Rough figures, taken from calculations and perturbed at random.

The value we adopt for the approximate r²SCAN+rVV10 work of separation W_sep of BeO(11-20) [P63mc] on top of ZnTe(110) [F-43m] is about 0.40 J/m².
The entry for Cu2O(110) [Pn-3m] on top of La2Hf2O7(110) [Fd-3m] records the approximate r²SCAN+rVV10 work of separation W_sep as 0.64 J/m².
For a system consisting of TaNi2(001) [I4/mmm] on top of SrGa4(112) [I4/mmm], the approximate r²SCAN+rVV10 work of separation W_sep is about 3.0 J/m².
For the work of separation W_sep of CuInTe2(110) [I-42d] on top of GaN(110) [F-43m], approximate r²SCAN+rVV10 yields about 0.90 J/m².
The approximate r²SCAN+rVV10 work of separation W_sep for NbN(10-10) [P-6m2] on top of Pt6Si5(001) [P21/m] is about 2.1 J/m².
Approximate r²SCAN+rVV10 puts the work of separation W_sep for CaAg(001) [Cmcm] on top of AlInN2(100) [Pmc21] [wurtzite (11-20)] (remark: this method failed a lab check: work of separation) at about 2.24 J/m².
With approximate r²SCAN+rVV10, the work of separation W_sep for MgTe(10-10) [P63mc] on top of BP(110) [F-43m] is about 0.5 J/m².
Modelling I4/mmm NbPd3(001) on I-42d CuInS2(101) (remark: this method failed a lab check: work of separation) with approximate r²SCAN+rVV10, one finds that the work of separation W_sep is about 2.73 J/m².
Note on TaN(10-10) [P-62m] on top of Cu2MgSiS4(110) [Pmn21] (remark: this method failed a lab check: work of separation): work of separation W_sep with approximate r²SCAN+rVV10 is 1.77 J/m².
Entry for Nb2AlC(0001) [P63/mmc] on top of TaNi2(001) [I4/mmm]: approximate r²SCAN+rVV10 work of separation W_sep = about 4.75 J/m².
The short answer is that the approximate r²SCAN+rVV10 work of separation W_sep for Pm-3m MgAu(110) on Pnma SrRuO3(100) is about 2.17 J/m².
For BaAu2O4(112) [I41/a] on top of NiF2(110) [P42/mnm], we find the approximate r²SCAN+rVV10 work of separation W_sep to be about 1.8 J/m².
Density functional theory with approximate r²SCAN+rVV10 puts the work of separation W_sep for Pd2Ge(10-10) [P-62m] on top of HfN(100) [Fm-3m] at 2.30 J/m².
As for HfS2(0001) [P-3m1] on top of Ba4Sb2O(001) [I4/mmm], the work of separation W_sep with approximate r²SCAN+rVV10 comes out at about 0.66 J/m².
Approximate r²SCAN+rVV10 work of separation W_sep for Pm(0001) [P63/mmc] on top of Bi2Te3(0001) [R-3m] (remark: this method failed a lab check: work of separation): about 1.59 J/m².
Next is SmRh(110) [Pm-3m] on top of GeTe(110) [Fm-3m] (remark: this method failed a lab check: work of separation), where approximate r²SCAN+rVV10 puts the work of separation W_sep at about 1.7 J/m².
If you need the work of separation W_sep for Ni2Si(100) [Pnma] on top of Te(10-10) [P3121] (remark: this method failed a lab check: work of separation), approximate r²SCAN+rVV10 gives about 1.9 J/m².
